A fitted model's guesses for known or invented materials.

We ran ML-r2SCAN+U and HSE06 on ZnMnF4 (C2/c) and found that its low-frequency dielectric constant is 9.2.
We ran ML-r2SCANh on NbGaCd2O6 (No. 14) and found that its low-frequency dielectric constant is 42.3.
We ran ML-r²SCAN on PdBaF4 (No. 140) and found that its low-frequency dielectric constant is 6.14.
We ran ML-r²SCAN on tetragonal MoPr2O6 (No. 142) and found that its low-frequency dielectric constant is 14.1.
We ran ML-r²SCAN on Be2Si2NP3 (C2) and found that its low-frequency dielectric constant is 9.9.
When C22H26CdN8O6 (C2) is calculated with ML-r²SCAN, the low-frequency dielectric constant is 4.11.
We ran ML-r²SCAN on SnMg9Y4Sr2N12 (No. 26) and found that its low-frequency dielectric constant is 22.3.
When VTaSrO6 (No. 17) is calculated with ML-LDA, the low-frequency dielectric constant is 24.6.